# Properties predicted by machine learning

Calculations on the Ir(Zr) alloy at 850 K with ML-r2SCAN yield a grain-boundary segregation free energy ΔG_seg of -0.7 eV.

With ML-r2SCAN, we obtain for MgPd3B (Pnma) a compression modulus of 147 GPa.

Calculations on amorphous In13Ta19As22Te46 with ML-r2SCAN+rVV10 (remark: a learned potential made the glass) yield a per-atom formation energy of -0.2 eV per atom.

Calculations on Sn5Ba9Rb12Te4I18 (P3m1) with ML-rev-vdW-DF2 yield a ΔHf of -1.4 eV per atom.

With ML-r2SCAN+rVV10 with HSE06 band edges, we obtain for Rh (001)/corundum-type In2O3 (11−20) a ΦBn of -0.2 eV.

With ML-r2SCAN+rVV10 with HSE06 band edges, we obtain for a Bi (01-12) contact to PtS2 monolayer (remark: this method failed a lab check) a ΦBn of 0.6 eV.

With ML-r2SCAN+rVV10 with HSE06 band edges, we obtain for a NiTe2 contact to MoSe2 monolayer (remark: this method failed a lab check) a ΦBn of 0.8 eV.

With ML-r2SCAN, we obtain for LaNiIn (Fd-3m) a room-temperature resistivity of 92 micro-ohm cm.